Machine-learning estimates, not calculations

Crystal & Symmetry & Case & Functional & Migration barrier [eV] \\
\hline
SiC & P63mc & diffusing Lu interstitials in the +1 charge state, 4H & ML-estimated r2SCAN & 1.95 \\